These calculated values have been blurred a little, so none is exact

Compound	Symmetry	System	Functional	Remark	Result
magnesia (MgO)	Fm3̄m	Mg-site Na next to Mg-site Al (NaMg–AlMg)	approximate HSE	-	binding energy ((Al_Mg–Na_Mg) (q = 0) from Al_Mg (q = +1) + Na_Mg (q = -1), positive means attraction) 0.78 eV
Al2O3	C2/m	Zn migration by the vacancy mechanism, θ-phase, on Al's site, paired with a vacancy of Al, charge -4	approximate r²SCAN	The guest and the vacancy have formal charges of one sign, so they may repel, and be kept together only by the definition	migration energy (Em) parallel to [0 1 0] 2.33 eV
cubic scandia	-	Sc-site Si next to O-site N (SiSc–NO)	approximate HSE	-	(+2/+1) charge transition level above the VBM 2.02 eV
InGaZnO4	P2/m	Li migration by the interstitial mechanism, ordered crystalline, charge +1	approximate r²SCAN	-	migration energy (Em) parallel to [0 1 0] 0.44 eV
4H-silicon carbide	P6₃mc	antisite C on the Si sublattice next to antisite C on the Si sublattice (CSi–CSi)	approximate HSE	-	binding energy ((C_Si–C_Si) (q = +2) from C_Si (q = 0) + C_Si (q = 0) + 2 h⁺, positive means attraction) 0.22 eV
zinc-blende SiGe	F-43m	C on Si's site next to Ga on Si's site, an ordered alloy	approximate HSE	C_Si–Ga_Si(-1) can rearrange into a lower defect; C_Si(0) can rearrange into a lower defect	binding energy ((C_Si–Ga_Si) (q = -1) from C_Si (q = 0) + Ga_Si (q = -1), positive means attraction) -0.07 eV
quartz (silicon dioxide)	P3₂21	O-site N next to Si-site Mg (NO–MgSi)	approximate HSE	Mg_Si–N_O can rearrange into a lower defect	binding energy (EF = Ev + Eg/2, positive means attraction) -0.04 eV
c-silicon	-	Na interstitial defect next to Au at a substitutional site (Naᵢ–Au_Si)	approximate HSE	-	(+1/0) charge transition level above the VBM -0.2 eV
HfO2	Pca21	Mg on Hf's site next to Ti on Hf's site	approximate HSE	the host may rearrange around Mg_Hf–Ti_Hf(0); the host may rearrange around Mg_Hf(0)	binding energy (neutral defects, positive means attraction) 1.27 eV
bixbyite indium(III) oxide	-	In-site W next to In-site Ga (WIn–GaIn)	approximate HSE	-	binding energy ((Ga_In–W_In) (q = +3) from Ga_In (q = 0) + W_In (q = +3), positive means attraction) 0.3 eV
wurtzite zinc(II) oxide	-	Zn-site Ga next to Zn-site Ag (GaZn–AgZn)	approximate HSE	-	binding energy ((Ag_Zn–Ga_Zn) (q = 0) from Ag_Zn (q = -1) + Ga_Zn (q = +1), positive means attraction) 0.83 eV
cubic yttria	-	Y-site Zr next to Y-site Si (ZrY–SiY)	approximate HSE	-	acceptor ionization energy (0/-1) 5.19 eV